Within ML-r²SCAN, trigonal Hf10Ga6C in #162 is found to have a bulk modulus B_0 of 132 GPa.